Estimates, from a fitted model

# ML-estimated volume per atom [Å³]; ML-estimated melting point [K]; ML-estimated incompressibility [GPa]
Dy₂CuFe₈O₁₆, 11.2, 1700, 169
Rb₂NiP₄H₈O₁₆, 12.0, 810, 30.0
RuFeO₃Sr₂As, 15.7, 1700, 99
RbSiN₅O₂, 15.0, 790, 32.7
Ta₂Cs₂P₇HO₂₄, 15.3, 1200, 28.5
SPAsF14, 14.2, 250, 10.1
KBa₀.₇Sr₀.₃AsS₄ (space group Pnma), 28, 1000, 22.6
SnPH15C6Br2, 12.1, 340, 8.8
Sr₈CaCu₄Mo₃O₂₄, 12.4, 1700, 131
SmMg₂Au₄, 19.3, 1300, 94
Co₂Si₂Cu, 11.8, 1400, 184
NaAl, 23, 770, 32.5
Rb₂Tl₂TeO₅, 20, 980, 32.4
Ba3IrO5, 16.6, 1800, 101
C₄Cl₈OPr₉, 23, 1500, 54
K₂CrTeI₂O₁₂, 15.8, 830, 31.9